HfS2 monolayer/As(01-12) interface by ML-r²SCAN+rVV10 => unrelaxed work of separation 0.34 J/m²
WSe2 monolayer/1T-TaSe2 interface by ML-r²SCAN+rVV10 => unrelaxed work of separation 0.30 J/m²
PtSe2 monolayer/Rh(111) interface by ML-r²SCAN+rVV10 => unrelaxed work of separation 1.84 J/m²
GaTe monolayer/CoSi2(110) interface by ML-r²SCAN+rVV10 => unrelaxed work of separation 0.65 J/m²
monolayer GaS on Sn(100) by ML-r²SCAN+rVV10 => unrelaxed work of separation 0.30 J/m²
GeS monolayer/Ag(100) interface by ML-r²SCAN+rVV10 => unrelaxed work of separation 0.82 J/m²
PbI2 monolayer/Au(100) interface by ML-r²SCAN+rVV10 => unrelaxed work of separation 0.44 J/m²
monolayer PtTe2 on Ru(11-20) by ML-r²SCAN+rVV10 => unrelaxed work of separation 3.17 J/m²